According to ML-DFT (r2SCAN), an amorphous SiO2/HfO2 stack with an oxide layer whose cations are 75% gallium and 25% titanium (remark: a learned potential made the glass; this method failed a lab check; the HfO2 is largely crystalline) has a Vt shift of 0.11 V.
At the ML-r²SCAN with HSE06's shift level, Sn4Se94S2 glass (remark: a learned potential made the glass; this method failed a lab check) shows an estimated band gap energy by the Tauc method of 1.4 eV.
According to ML-DFT (r2SCAN), La3AuO [Pnma] (remark: without LO-TO splitting) has a highest Γ-point phonon frequency of 289 1/cm.
According to ML-DFT (r2SCAN), ordered Sr1.5Ca1.5Al2TeO9 [P321] has a static k value of 12.
According to ML-r²SCAN+rVV10, SrSnSe2 [Fd-3m] has an effective mass of electrons of 0.3 m_e.
At the ML-r²SCANh level, ordered Ba3Bi2Ge2.75Si0.25O12 [I-4] shows a ΔEf of -2.2 eV/atom.
At the ML-r²SCAN+rVV10 with HSE06 band edges level, monolayer BiOI on RhTe2 (remark: this method failed a lab check) shows a ΦBn of 0.2 eV.
According to ML-r²SCAN+rVV10 with HSE06 band edges, a KZnF3(100)/TlCl(110) junction, coincidence cell 2 has a valence band offset (film relative to the substrate) of -2.1 eV.
According to ML-r²SCAN with HSE06's shift, 63.9SiO2–21.1Al2O3–15P2O5 glass (mol%) (remark: a learned potential made the glass; this method failed a lab check) has an estimated band gap energy by the Tauc method of 7.1 eV.
At the ML-r²SCAN with HSE06 band edges level, the 3C-SiC(110)/Ti3Au interface (remark: this method failed a lab check) shows a ΦBn of 0.3 eV.
According to ML-r²SCAN with HSE06 band edges, the point defect H_O in palmierite-type Sr3V2O8 (remark: further charges may be stable) has a (0/+1) charge transition level above the VBM of 3.6 eV.
At the ML-hybrid DFT (HSE06) level, Pt15Sc16GeO56 [R-3m] shows an estimated VBM–CBM gap of 3.5 eV.
At the ML-RPBE level, Th5CoSb3(11-21) [P63/mcm] shows a ΔE_ads(OH) at the RPBE level of -2.1 eV.
According to ML-DFT (r2SCAN), Na3Fe7B2 [R-3m] has a Drude plasma frequency calculated with r2SCAN of 2.2 eV.
At the ML-r²SCAN+rVV10 level, amorphous Sr70P19Li11 oxide (remark: a learned potential made the glass) shows an energy of formation of -3.0 eV/atom.
According to ML-DFT (r2SCAN), Os3Pt on an Al2O3 substrate (remark: a learned potential made the glass) has a work of separation with slabs frozen at the interface geometry of 1.5 J/m2.